## Y3TlGa2Bi2O12 [I4/m], Ga on Tl's site, in the growth that favours it most
ML-r2SCAN with HSE06 band edges results
remark: further charges may be stable
formation energy with Fermi level in mid gap: 0.51 eV

## LaInO3/KNbO3 heterojunction (substrate: PbSnO3(001))
an ML model of a dielectric-dependent hybrid + SOC results
remark: this method failed a lab check
hole barrier from the first layer into the second: -0.14 eV

## LiMn4Ge3Te8 [P4mm]
ML-HSE results
estimated band gap: 0.29 eV

## Ni2V3Al [Fd-3m], (110)-oriented surface
ML-r²SCAN results
surface energy: 2.47 J/m²

## TlInS2 (0001) [P63/mmc]/CdAs2 (100) [I4122]
ML-r2SCAN+rVV10 with HSE06 band edges results
valence offset (film less substrate): -0.02 eV

## MgMoO4 [C2/m], interstitial H
ML-DD-RSH-CAM results
remark: further charges may be stable
transition level above valence band (0/-1): 6.34 eV

## a-Hf-Na-La-O (cation ratio Hf:Na:La = 59:36:5)
ML-r2SCAN+rVV10 results
remark: a learned potential made the glass
formation energy: -3.36 eV/atom

## V2Ga3Pb3SbO14 [P321], Va_Pb migration, ion charge: 2, path: the easiest
ML-HSE06 on a learned potential's paths results
migration barrier: 1.58 eV

## a-Te-Si (17 at.% Si, balance Te)
ML-HSE results
remark: a learned potential made the glass
estimated gap without tail states: 1.42 eV

## a-Si-Nb-B-O (cation ratio Si:Nb:B = 52:31:17)
ML-r²SCAN results
remark: a learned potential made the glass
static dielectric constant: 6.76

## a-Si25.1La8.2Sc4.1O50N12.5
an ML model of a learned potential results
density: 3.62 g/cm³

## amorphous Mg0.37Si0.34Ta0.22Al0.07OxNy (N/(N+O) = 0.4)
ML-HSE results
remark: a learned potential made the glass
estimated gap with tail states: 3.72 eV